| Formula | Space group | Functional | ε_inf |
|---|---|---|---|
| La2Al7V2O18 | P1 | ML-r²SCAN and HSE06 | 3.6 |